interface of Al0.5In0.5As with Al0.25In0.75As, (001) orientation, at the in-plane lattice constant of InP
functional: ML-HSE06 with spin–orbit coupling
remark: this method failed a lab check
valence-band offset (first layer minus the second layer): -0.21 eV